PbTa2O2(PO4)2 (space group No. 1)
functional: ML-HSE06
estimated electronic band gap: 4.19 eV